A fitted model's guesses for possibly hypothetical materials.

ML-r²SCAN gives Te4CrS3 (Cmmm, orthorhombic) a reflectivity at 550 nm of 49 %.
ML-r²SCAN gives V3Rh3Pt2 (Pmmm) a reflectivity at 550 nm of 68 %.
ML-r²SCAN predicts that MgFe2Pd2 (I4/mmm) has a reflectivity at 550 nm of 59 %.
ML-r²SCAN gives La2Au3Ru6 (P-62m, hexagonal) a reflectivity at 550 nm of 60 %.